Estimated by a model fitted to DFT

{"formula": "ZrO2", "sg": "P42/nmc", "case": "Te migration by the interstitial mechanism, tetragonal, charge +6", "xc": "surrogate HSE06", "migration barrier [eV]": 3.2}
{"formula": "zircon-type ZrSiO4", "sg": "No. 141", "case": "lutetium diffusing interstitially, 3+ charge state", "xc": "estimated r2SCAN", "migration barrier [eV]": 0.85}
{"formula": "Ga2O3", "sg": "C2/m", "case": "Mo migration by the interstitial mechanism, β-phase, charge +6", "xc": "estimated HSE06", "migration barrier [eV]": 1.97}
{"formula": "rutile GeO2", "sg": "No. 136", "case": "palladium diffusing interstitially, neutral charge state", "xc": "surrogate HSE06", "migration barrier [eV]": 0.35}
{"formula": "3C-SiC", "sg": "No. 216", "case": "yttrium diffusing interstitially, 3+ charge state", "xc": "surrogate HSE06", "migration barrier [eV]": 2.92}
{"formula": "rutile SnO2", "sg": "No. 136", "case": "hafnium diffusing interstitially, 2+ charge state", "xc": "estimated r2SCAN", "migration barrier [eV]": 1.78}
{"formula": "diamond-cubic Si", "sg": "No. 227", "case": "vanadium diffusing interstitially, 3+ charge state", "xc": "ML-r2SCAN", "migration barrier [eV]": 1.28}
{"formula": "fluorite-type CaF2", "sg": "No. 225", "case": "rhenium diffusing interstitially, 1+ charge state", "xc": "estimated HSE06", "migration barrier [eV]": 2.06}
{"formula": "orthorhombic Si2N2O", "sg": "No. 36", "case": "titanium diffusing interstitially, 1+ charge state", "xc": "ML-predicted r2SCAN", "migration barrier [eV]": 0.81}
{"formula": "Ge", "sg": "Fd-3m", "case": "Cu migration by the interstitial mechanism, diamond-cubic, charge 0", "xc": "ML-r2SCAN", "migration barrier [eV]": 0.12}
{"formula": "monoclinic HfO2", "sg": "No. 14", "case": "boron diffusing interstitially, 1- charge state", "xc": "surrogate r2SCAN", "migration barrier [eV]": 1.8}
{"formula": "tetragonal SnO", "sg": "No. 129", "case": "tantalum diffusing interstitially, 5+ charge state", "xc": "ML-estimated r2SCAN", "migration barrier [eV]": 1.48}
{"formula": "zinc-blende ZnSe", "sg": "No. 216", "case": "beryllium diffusing interstitially, neutral charge state", "xc": "estimated r2SCAN", "migration barrier [eV]": 0.76}
{"formula": "θ-Al2O3", "sg": "No. 12", "case": "tantalum diffusing interstitially, 2+ charge state", "xc": "ML-HSE06", "migration barrier [eV]": 1.44}
{"formula": "wurtzite ZnO", "sg": "No. 186", "case": "manganese diffusing interstitially, neutral charge state", "xc": "ML-estimated r2SCAN", "migration barrier [eV]": 0.6}
{"formula": "Ir", "sg": "Fm-3m", "case": "La migration by the vacancy mechanism, fcc, on Ir's site, paired with a vacancy of Ir", "xc": "ML-r2SCAN", "migration barrier [eV]": 2.85}
{"formula": "zinc-blende AlAs", "sg": "No. 216", "case": "silicon diffusing interstitially, 2- charge state", "xc": "ML-predicted HSE06", "migration barrier [eV]": 1.13}
{"formula": "diamond-cubic C", "sg": "No. 227", "case": "arsenic diffusing interstitially, neutral charge state", "xc": "ML-estimated r2SCAN", "migration barrier [eV]": 4.42}
{"formula": "In2O3", "sg": "Ia-3", "case": "Ta migration by the interstitial mechanism, bixbyite, charge +2", "xc": "surrogate r2SCAN", "migration barrier [eV]": 1.72}
{"formula": "bixbyite Sc2O3", "sg": "No. 206", "case": "migration of the C_{O}–V_{O} pair, 2+ charge state", "xc": "ML-predicted r2SCAN", "migration barrier [eV]": 1.75}
{"formula": "BN", "sg": "F-43m", "case": "Co migration by the interstitial mechanism, zinc-blende, charge +2", "xc": "ML-r2SCAN", "migration barrier [eV]": 1.92}
{"formula": "AlN", "sg": "P63mc", "case": "S migration by the interstitial mechanism, wurtzite, charge +2", "xc": "ML-predicted HSE06", "migration barrier [eV]": 1.74}
{"formula": "zinc-blende GaP", "sg": "No. 216", "case": "ruthenium diffusing interstitially, 3+ charge state", "xc": "ML-estimated r2SCAN", "migration barrier [eV]": 1.52}
{"formula": "rhombohedral TaLiO3", "sg": "No. 161", "case": "ruthenium diffusing interstitially, neutral charge state", "xc": "estimated r2SCAN", "migration barrier [eV]": 1.37}
{"formula": "cuprite Cu2O", "sg": "No. 224", "case": "manganese diffusing interstitially, 3+ charge state", "xc": "ML-estimated HSE06", "migration barrier [eV]": 0.51}
{"formula": "garnet Al5Y3O12", "sg": "No. 230", "case": "migration of the I_{O}–V_{O} pair, 3+ charge state", "xc": "ML-estimated r2SCAN", "migration barrier [eV]": 2.43}
{"formula": "CdTe", "sg": "F-43m", "case": "Sb migration by the interstitial mechanism, zinc-blende, charge +3", "xc": "estimated r2SCAN", "migration barrier [eV]": 1}
{"formula": "rutile TiO2", "sg": "No. 136", "case": "migration of the Br_{O}–V_{O} pair, 3+ charge state", "xc": "surrogate HSE06", "migration barrier [eV]": 1.81}
{"formula": "rock-salt MgO", "sg": "No. 225", "case": "migration of the C_{Mg}–V_{Mg} pair, neutral charge state", "xc": "ML-r2SCAN", "migration barrier [eV]": 2.83}
{"formula": "zinc-blende BAs", "sg": "No. 216", "case": "copper diffusing interstitially, neutral charge state", "xc": "estimated HSE06", "migration barrier [eV]": 1.09}
{"formula": "ordered crystalline ZnGaInO4", "sg": "No. 10", "case": "arsenic diffusing interstitially, 5+ charge state", "xc": "ML-estimated r2SCAN", "migration barrier [eV]": 2.1}
{"formula": "rock-salt TaC", "sg": "No. 225", "case": "migration of the I_{C}–V_{C} pair", "xc": "ML-estimated r2SCAN", "migration barrier [eV]": 4.17}